Ti₂IrGa (Cmmm) was studied in ML-r²SCAN, where its DOS at the Fermi level equals 0.637 per eV per atom.